Rough figures, taken from calculations and perturbed at random

With approximate HSE, we obtain for Si on the Sb site paired with a Sb vacancy defect (Si_Sb–Vac_Sb) in zincblende GaSb [F-43m] (remark: Si_Sb–v_Sb can rearrange into a lower defect; v_Sb can rearrange into a lower defect) a pairing energy for Si_Sb⁻ + Vac_Sb⁺ ⇌ (Si_Sb-Vac_Sb)⁰ (positive = bound) of 0.29 eV.
Calculations on a substitutional As impurity paired with a substitutional S impurity (As_Ge–S_Ge) in Ge-I with approximate HSE yield a pairing energy for neutral defects (positive = bound) of 1.14 eV.
Calculations on Ca on the Al site paired with O on the N site (Ca_Al–O_N) in wurtzite AlN with approximate HSE yield a pairing energy for Ca_Al⁻ + O_N⁺ ⇌ (Ca_Al-O_N)⁰ (positive = bound) of 1.74 eV.
With approximate HSE, we obtain for Mg on the Hf site paired with Sr on the Hf site (Mg_Hf–Sr_Hf) in orthorhombic HfO2 [Pca21] (remark: the host may rearrange around Mg_Hf–Sr_Hf(-2)) a pairing energy for Mg_Hf²⁻ + Sr_Hf⁰ ⇌ (Mg_Hf-Sr_Hf)²⁻ (positive = bound) of 1.16 eV.
Calculations on N on the O site paired with W on the In site (N_O–W_In) in monoclinic GaInO4Zn [P2/m] (compositionally ordered alloy) with approximate HSE yield a pairing energy for N_O⁰ + W_In²⁺ ⇌ (N_O-W_In)²⁺ (positive = bound) of 1.69 eV.
With approximate HSE, we obtain for C on N's site next to Fe on Ga's site in wurtzite GaN [P63mc] a pairing energy for EF at the CBM (positive = bound) of -0.46 eV.
With approximate HSE, we obtain for Al on the Zr site paired with Y on the Zr site (Al_Zr–Y_Zr) in monoclinic O2Zr [P21/c] a pairing energy for EF at the CBM (positive = bound) of 0.43 eV.
Calculations on Zn on the Al site paired with Zn on the Al site (Zn_Al–Zn_Al) in alpha-Al2O3 [R-3c] with approximate HSE yield a pairing energy for neutral defects (positive = bound) of 0.36 eV.
With approximate HSE, we obtain for a substitutional N impurity paired with C at an interstitial site (N_Si–C_i) in diamond cubic Si a pairing energy for N_Si⁺ + C_i⁰ ⇌ (N_Si-C_i)⁺ (positive = bound) of 3.01 eV.
With approximate HSE, we obtain for Be on the In site paired with Mg on the In site (Be_In–Mg_In) in zincblende InP [F-43m] a (0/2-) defect level above the top of the valence band of -0.16 eV.
With approximate r²SCAN, we obtain for Li migration by the interstitial mechanism in TiO2 [P42/mnm] (rutile, charge +1) (remark: The lowest form's or the saddle's largest moves, in the smaller cell and then in HSE06, add up to over 0.8 Å, so HSE06's value is less sure) an energy barrier for migration along [0 0 1] of 0.25 eV.
With approximate HSE, we obtain for Ga on the Si site paired with Ge on the Si site (Ga_Si–Ge_Si) in low quartz (O2Si) a (+/0) defect level above the top of the valence band of -0.31 eV.
Calculations on migration of the W interstitial in cubic CSi [F-43m] (3C, 1+ charge state, unpaired electrons: 1) with approximate r²SCAN yield a barrier to long-range migration in three dimensions of 1.68 eV.
With approximate HSE, we obtain for a substitutional Mg impurity paired with a substitutional S impurity (Mg_C–S_C) in cubic C [Fd-3m] a (2+/+) defect level below the bottom of the conduction band of 4.7 eV.
Calculations on migration of the Pt interstitial in tetragonal O3SrTi [I4/mcm] (tetragonal, 2+ charge state) with approximate r²SCAN yield a barrier to long-range migration in three dimensions of 3.45 eV.
With approximate HSE, we obtain for Ta on the Hf site paired with Y on the Hf site (Ta_Hf–Y_Hf) in monoclinic HfO4Zr [Pc] (compositionally ordered alloy) a pairing energy for neutral defects (positive = bound) of 4.22 eV.
Calculations on F on the O site paired with Zr on the Ga site (F_O–Zr_Ga) in beta-Ga2O3 [C2/m] with approximate HSE (remark: F_O–Zr_Ga(0) has rearranged away from the named sites; at or just beyond a band edge in HSE06) yield a (2+/0) defect level above the top of the valence band of 4.55 eV.
With approximate HSE, we obtain for Ca on the La site paired with Mg on the Al site (Ca_La–Mg_Al) in rhombohedral AlLaO3 a (0/2-) defect level above the top of the valence band of 1.12 eV.
With approximate r²SCAN, we obtain for migration of the Co interstitial in hexagonal BN [P63/mmc] (hexagonal, neutral charge state, unpaired electrons: 1) a migration barrier within the (0 0 1) plane of 0.52 eV.
Calculations on B on the Si site paired with an O vacancy defect (B_Si–Vac_O) in hafnon (HfO4Si) with approximate HSE yield a (2+/+) defect level above the top of the valence band of 0.26 eV.
With approximate r²SCAN, we obtain for migration of the Ge interstitial in cubic CaF2 [Fm-3m] (fluorite-type, neutral charge state) a barrier to long-range migration in three dimensions of 0.95 eV.